Rough figures, taken from calculations and perturbed at random

A single O interstitial adjacent to a single Ge atom replacing Zr in monoclinic ZrO2 (P21/c) was studied in approximate HSE06, where its binding energy (positive if they attract) (Ge_Zr(0) + O_i(0) → Ge_Zr–O_i(0)) equals 0.13 eV.
Within approximate HSE06, Ge on Si's site next to Zn on Si's site in diamond cubic Si (Fd-3m) is found to have a complex binding energy for total charge 0 of 0.04 eV.